Estimates, from a fitted model

Columns: ML-estimated bandgap [eV]; ML-estimated compression modulus [GPa]; ML-estimated Knoop hardness [GPa]; ML-estimated formation enthalpy [eV per atom]
TmSr2SbO6: 4.11, 149, 7.5, -3.06
MgH4C1.7Al0.3O6: 4.82, 37.1, 2.4, -1.61
La2TbH5Se3O14: 5.00, 64, 3.0, -1.95
P4/mbm RbSrCl3: 7.54, 21.9, 0.35, -2.63
Lu0.38Gd0.62VO4: 3.63, 131, 6.4, -3.14
EuZn0.5Mg1.5Sb2: 0.71, 38.7, 2.9, -0.81
SnCs5As3: 0.85, 15.5, 1.2, -0.57
ZnHg2Te3: 0.35, 43.8, 0.60, -0.29
BaCdTe0.02S1.98: 2.73, 47.2, 2.0, -1.58
Sr0.96Ba0.04O: 5.53, 90, 4.5, -3.05
CsSbP2S6 (P21, monoclinic): 2.88, 17.2, 1.5, -0.61
Cs2TeSe4: 1.56, 14.2, 1.0, -0.72
Ca0.98Ba0.02YAgTe3: 1.47, 40.5, 1.6, -1.32
Sn5Y3N9O: 2.13, 168, 14, -0.83
Ag3Ho2Y3Te6Se3: 1.15, 46.5, 2.1, -1.33
CsK1.5Na0.5CoO2: 1.58, 34.7, 2.3, -1.30